Surrogate-model predictions

Formula	Symmetry	Case	Method	Result
diamond cubic Si	Fd-3m, no. 227	(Coᵢ–Pd_Si) defect complex	ML-estimated DFT-HSE06	Eb (neutral pair from neutral constituents, positive if bound) 1.2 eV
m-HfO₂	-	(Mnᵢ–Cᵢ) defect complex	surrogate DFT-HSE06	Eb (Cᵢ•••• + Mnᵢ•• ⇌ (Cᵢ–Mnᵢ)••••••, positive if bound) -1.33 eV